{"compound": "Li1 Po4 Te3", "space_group": "Pbam, no. 55", "method": "ML-HSE06", "estimated band gap Eg [eV]": 0.0}
{"compound": "Mo1 Nb2 O8", "space_group": "Pmn21, no. 31", "method": "ML-HSE06", "estimated band gap Eg [eV]": 3.1}